A fitted model's guesses for possibly hypothetical materials

According to ML-HSE, CuNiFe₂Cr₈Se₁₆ (R3m, #160) has a predicted band gap of 0.3 eV. According to ML-r²SCAN+rVV10, bilayer GeS (remark: this method failed a lab check) has a work of separation of 0.46 J/m². At the ML-r²SCAN level, MgZr₆Al₃C₈(121̄) surface (Pm, #6) shows a work function of 3.6 eV. According to ML-r²SCAN, ScAl₁₄N₁₅ (Cmc2₁, #36) has a bulk modulus of 205 GPa.